Machine-learning estimates for possibly hypothetical materials (not simulated directly)

When Sr2GaAlSe5 [Cmc21] is calculated with ML-r2SCAN+rVV10, the electron DOS effective mass is 0.5 m_0. We ran ML-r2SCAN meta-GGA on BaBe₂H₈Na₂ [R-3m] and found that its conduction-band effective mass parallel to the ab plane is 0.8 m_0. We ran ML-r2SCAN+U shifted to the HSE06 gap on CoF₆MgRb₂ [P4/mmm] and found that its optical birefringence at 589 nm is 0.003. When AlNbO₆Sr [P312] is calculated with ML-r2SCAN meta-GGA, the electron DOS effective mass is 6 m_0.